Surrogate-model predictions

YScO$_3$(100) on an YTaO$_4$(001) substrate | ML-r2SCAN+rVV10 | work of separation 1.97 J/m²